Task: estimate the ML-r2SCAN with HSE06 band edges result for the Li/AlN (0001) interface (remark: this method failed a lab check).
Answer: p-type Schottky barrier 3.6 eV

Task: estimate the ML-r²SCAN result for ErTm3Ga2 (P6/mmm).
Answer: average sound speed v_avg 2.3 km s⁻¹

Q: What does ML-r2SCAN shifted to the HSE06 gap give for GdHPo (P-6m2)?
A: The optical absorption coefficient for vertical transitions at a wavelength of 589 nm is 0 per μm.

Q: What does ML-r²SCAN give for In5Sn4Bi2 (C2/m)?
A: The imaginary part of the relative permittivity at 633 nm is 24.